ML-r2SCAN+rVV10 with HSE06 band edges predicts that the BaB2Se6(001) (Cmce)/ThSiO4(110) (I41/amd) heterojunction has a conduction band discontinuity ΔEc (positive if higher in BaB2Se6) of -1.55 eV.
ML-r2SCAN+rVV10 with HSE06 band edges predicts that R-3m KHoS2(0001) on F-43m BP(110) (remark: 4f levels left out) has a conduction band discontinuity ΔEc (positive if higher in KHoS2) of 2.11 eV.
ML-r2SCAN+rVV10 with HSE06 band edges predicts that F-43m TmNiSb(110) on Amm2 BaTiO3(100) (remark: 4f levels left out) has a conduction band discontinuity ΔEc (positive if higher in TmNiSb) of 0.24 eV.
ML-r2SCAN+rVV10 with HSE06 band edges predicts that the PtS2(0001) (P-3m1)/AgAlTe2(103) (I-42d) heterojunction has a conduction band discontinuity ΔEc (positive if higher in PtS2) of -1.05 eV.
ML-r2SCAN+rVV10 with HSE06 band edges gives the GeO2(110) (P42/mnm)/ZrS3(001) (P21/m) heterojunction, lattice match 2 a conduction band discontinuity ΔEc (positive if higher in GeO2) of -0.89 eV.
ML-r2SCAN+rVV10 with HSE06 band edges predicts that P-3m1 MgCl2(0001) on C2/c Y2SiO5(10-1) has a conduction band discontinuity ΔEc (positive if higher in MgCl2) of -0.80 eV.
ML-r2SCAN+rVV10 with HSE06 band edges predicts that the Li2S(111) (Fm-3m)/CsPbCl3(100) (Pm-3m) heterojunction has a conduction band discontinuity ΔEc (positive if higher in Li2S) of 2.13 eV.
ML-r2SCAN+rVV10 with HSE06 band edges predicts that the KF(100) (Fm-3m)/ZnTe(110) (F-43m) heterojunction has a conduction band discontinuity ΔEc (positive if higher in KF) of 3.00 eV.
ML-r2SCAN+rVV10 with HSE06 band edges gives the HfZrO4(001) (P21) [ferroelectric hafnia (100)]/BAs(100) (F-43m) heterojunction a conduction band discontinuity ΔEc (positive if higher in HfZrO4) of -0.25 eV.
ML-r2SCAN+rVV10 with HSE06 band edges gives the CdCN2(01-12) (R-3m)/PbS(110) (Fm-3m) heterojunction a conduction band discontinuity ΔEc (positive if higher in CdCN2) of 2.16 eV.
ML-r2SCAN+rVV10 with HSE06 band edges gives the NaI(110) (Fm-3m)/BaSiN2(010) (Cmce) heterojunction a conduction band discontinuity ΔEc (positive if higher in NaI) of -1.72 eV.
ML-r2SCAN+rVV10 with HSE06 band edges gives the KF(100) (Fm-3m)/ZnIn2Te4(100) (I-4) heterojunction a conduction band discontinuity ΔEc (positive if higher in KF) of 4.97 eV.
ML-r2SCAN+rVV10 with HSE06 band edges predicts that the ScTaO4(110) (P2/c)/Ge(110) (Fd-3m) heterojunction, lattice match 3 has a conduction band discontinuity ΔEc (positive if higher in ScTaO4) of 0.95 eV.
ML-r2SCAN+rVV10 with HSE06 band edges gives P31c Si3N4(10-10) on R-3c LaAlO3(11-20) a conduction band discontinuity ΔEc (positive if higher in Si3N4) of 2.90 eV.
ML-r2SCAN+rVV10 with HSE06 band edges gives the Zn2PN3(100) (Cmc21)/Gd3BiO3(100) (C2/m) heterojunction (remark: 4f levels left out) a conduction band discontinuity ΔEc (positive if higher in Zn2PN3) of 0.46 eV.
ML-r2SCAN+rVV10 with HSE06 band edges gives Fm-3m LaN(100) on F-43m TiCoSb(110) a conduction band discontinuity ΔEc (positive if higher in LaN) of -1.25 eV.
ML-r2SCAN+rVV10 with HSE06 band edges predicts that Ia-3 Pr2O3(110) on P63/mmc LiNbO2(0001) (remark: 4f levels left out) has a conduction band discontinuity ΔEc (positive if higher in Pr2O3) of -0.31 eV.
ML-r2SCAN+rVV10 with HSE06 band edges gives P-3m1 Nd2O3(01-11) on I-42m Cu2HgSiTe4(103) (remark: 4f levels left out) a conduction band discontinuity ΔEc (positive if higher in Nd2O3) of 2.26 eV.
ML-r2SCAN+rVV10 with HSE06 band edges predicts that the MgF2(110) (P42/mnm)/CuBS2(101) (I-42d) heterojunction has a conduction band discontinuity ΔEc (positive if higher in MgF2) of 1.15 eV.
ML-r2SCAN+rVV10 with HSE06 band edges gives the BaZrO3(100) (Pm-3m)/SiSe2(100) (Ibam) heterojunction a conduction band discontinuity ΔEc (positive if higher in BaZrO3) of 2.36 eV.
ML-r2SCAN+rVV10 with HSE06 band edges predicts that the RbDyS2(11-20) (R-3m)/ZnO(10-10) (P63mc) heterojunction (remark: 4f levels left out) has a conduction band discontinuity ΔEc (positive if higher in RbDyS2) of 1.55 eV.
ML-r2SCAN+rVV10 with HSE06 band edges gives the BeSiN2(010) (Pna21)/As2Te3(001) (C2/m) heterojunction a conduction band discontinuity ΔEc (positive if higher in BeSiN2) of 3.84 eV.
ML-r2SCAN+rVV10 with HSE06 band edges predicts that Fd-3m Si(110) on P4/nmm NdOCl(001) (remark: 4f levels left out) has a conduction band discontinuity ΔEc (positive if higher in Si) of -2.18 eV.
ML-r2SCAN+rVV10 with HSE06 band edges predicts that the BaS(100) (Fm-3m)/OsP2(101) (Pnnm) heterojunction has a conduction band discontinuity ΔEc (positive if higher in BaS) of 0.33 eV.